# Estimates from a network trained on simulations for known or invented materials

According to an ML model of a dielectric-dependent hybrid + spin-orbit coupling, a β-Al0.75Ga1.25O3/β-Al0.75In0.25GaO3 heterostructure on β-Al0.25Ga1.75O3(010) (remark: this method failed a lab check) has a valence band step from β-Al0.75In0.25GaO3 to β-Al0.75Ga1.25O3 of 0.00 eV.
According to ML-r²SCAN+rVV10 with HSE06 band edges, the Pnma SrSnO3(001)/R-3m Ba3P2O8(01-15) interface has a valence band step from Ba3P2O8 to SrSnO3 of 0.37 eV.
According to ML-r2SCAN meta-GGA, the AcMnN2(110) surface [I-42d, tetragonal] has an electron work function of 2.60 eV.
According to ML-r²SCAN+rVV10 with HSE06 band edges, 1L arsenene on a Nb(100) electrode (remark: this method failed a lab check) has an n-type SBH of 1.22 eV.
According to ML-r2SCAN meta-GGA, Zn3CoTaN4 [P-1, triclinic] (remark: without LO-TO splitting) has a highest optical phonon frequency at Γ of 862 cm^-1.
At the ML-r²SCAN+rVV10 level, the Fd-3m NdPt2(111)/Cm ScAl3N4(010) [wurtzite (11-20)] interface (remark: this method failed a lab check) shows a work of separation per unit area of 2.14 J/m2.
According to ML-HSE06 + spin-orbit coupling, Al0.1875Ga0.8125P/In0.125Al0.875As on GaAs(001) (remark: this method failed a lab check) has a valence band step from In0.125Al0.875As to Al0.1875Ga0.8125P of 0.03 eV.
At the ML-r²SCAN+rVV10 with HSE06 band edges level, the Pm-3m Cu3Au(111)/C2/m CuNbO3(021) contact (remark: this method failed a lab check) shows an n-type SBH of 0.50 eV.